Machine-learning estimates, not calculations

When Pb(111)/WB(110) (α-MoB type) is calculated with surrogate r2SCAN+rVV10 (remark: this method has passed no lab check, and failed one on pairs that react), the work of separation is 1.53 J/m².
When tetragonal Rb2HgO2(110) on a monoclinic HfSe3(001) substrate is calculated with surrogate r2SCAN+rVV10, the work of separation is 0.26 J/m².
We ran surrogate r2SCAN+rVV10 on cubic SrMg(100) on an orthorhombic perovskite SrNbO3(010) substrate and found that its work of separation is 2.12 J/m².
We ran surrogate r2SCAN+rVV10 on tetragonal TiAl3(001) on a defect chalcopyrite ZnIn2Se4(100) substrate (remark: this method failed a lab check: work of separation) and found that its work of separation is 1.42 J/m².
We ran surrogate r2SCAN+rVV10 on B2 SmRh(111) on a cubic InAs(110) substrate (remark: this method failed a lab check: work of separation) and found that its work of separation is 2.18 J/m².
We ran surrogate r2SCAN+rVV10 on hexagonal Pd2Ge(11-21) on a cubic NbRuSb(110) substrate (remark: this method failed a lab check: work of separation) and found that its work of separation is 2.59 J/m².
We ran surrogate r2SCAN+rVV10 on P63/mmc YCuO2(11-20) on P42/mnm GeO2(110) and found that its work of separation is 1.21 J/m².
When L12 TmIn3(100) on a cubic GeTe(100) substrate is calculated with surrogate r2SCAN+rVV10 (remark: this method failed a lab check: work of separation), the work of separation is 1.24 J/m².